Formula	Theory	Remark	Predicted Eg (Tauc) [eV]
a-Nb₂₃.₁₁Hf₅.₆₃B₀.₈₉O₇₀.₃₇	ML-r2SCAN with HSE06's shift	a learned potential made the glass; this method failed a lab check	4.2
a-Al₂₉.₁Ba₁₇.₈O₃₆.₇N₁₆.₅	ML-r2SCAN with HSE06's shift	a learned potential made the glass; this method failed a lab check	3.6
amorphous Sb17Ge13Se70	ML-r2SCAN with HSE06's shift	a learned potential made the glass; this method failed a lab check	1.5
amorphous Si82Al18 oxynitride with 22% N	ML-r2SCAN with HSE06's shift	a learned potential made the glass; this method failed a lab check	5.9
a-La₁₆.₂Si₁₁.₃Sc₁₀.₂O₆₂.₃	ML-r2SCAN with HSE06's shift	a learned potential made the glass; this method failed a lab check	5.8
a-(Si₀.₉₃Hf₀.₀₇)O₂	ML-r2SCAN with HSE06's shift	a learned potential made the glass; this method failed a lab check	6.9
a-Sn₁₀.₆W₈.₇Si₇.₈Ga₄O₆₈.₉	ML-r2SCAN with HSE06's shift	a learned potential made the glass; this method failed a lab check	4.1
amorphous Zr44K34P14Na8 oxide	ML-r2SCAN with HSE06's shift	a learned potential made the glass; this method failed a lab check	5.3
a-Si₃₃.₆B₁.₈O₅₄.₃N₁₀.₃	ML-r2SCAN with HSE06's shift	a learned potential made the glass; this method failed a lab check	6.0
a-Zr₁₇.₄Ta₁₃.₇O₆₈.₉	ML-r2SCAN with HSE06's shift	a learned potential made the glass; this method failed a lab check	4.8
a-Si₂₇.₆Ga₅.₂Al₁.₇O₆₅.₅	ML-r2SCAN with HSE06's shift	a learned potential made the glass; this method failed a lab check	5.8
amorphous niobium-germanium-selenium (60 at.% Nb, 11 at.% Ge and 29 at.% Se)	ML-r2SCAN with HSE06's shift	a learned potential made the glass; this method failed a lab check	2.5
a-(Ti₀.₄₆Hf₀.₃Zr₀.₂₄)O₂	ML-r2SCAN with HSE06's shift	a learned potential made the glass; this method failed a lab check	4.2
amorphous Sr45S55	ML-r2SCAN with HSE06's shift	a learned potential made the glass; this method failed a lab check	3.2
amorphous germanium-silicon-arsenic-selenium (54 at.% Ge, 26 at.% Si, 9 at.% As and 11 at.% Se)	ML-r2SCAN with HSE06's shift	a learned potential made the glass; this method failed a lab check	0.7
a-IWO (W:In = 91:9)	ML-r2SCAN with HSE06's shift	a learned potential made the glass; this method failed a lab check	4.0
amorphous germanium-tellurium-selenium (18 at.% Ge, 46 at.% Te and 36 at.% Se)	ML-r2SCAN with HSE06's shift	a learned potential made the glass; this method failed a lab check	0.9
a-Sn₁₄.₃Ti₁₀.₃W₆.₅O₆₈.₈	ML-r2SCAN with HSE06's shift	a learned potential made the glass; this method failed a lab check	3.8
a-Te₂₁Ba₁₆.₇Ti₁.₂O₆₁.₁	ML-r2SCAN with HSE06's shift	a learned potential made the glass; this method failed a lab check	3.8
a-Si₁₇.₂Y₁₂.₄B₆.₉O₆₃.₄	ML-r2SCAN with HSE06's shift	a learned potential made the glass; this method failed a lab check	6.5
a-Ta₂₂.₈La₅.₂Al₂.₈O₆₉.₁	ML-r2SCAN with HSE06's shift	a learned potential made the glass; this method failed a lab check	4.8
a-Zn₂₅.₅Si₁₆.₃O₅₈.₂	ML-r2SCAN with HSE06's shift	a learned potential made the glass; this method failed a lab check	3.7
amorphous 96.9SiO2-3.1Ga2O3 (mol%)	ML-r2SCAN with HSE06's shift	a learned potential made the glass; this method failed a lab check	6.8
amorphous Hf75Al25 oxynitride with 16% N	ML-r2SCAN with HSE06's shift	a learned potential made the glass; this method failed a lab check	4.2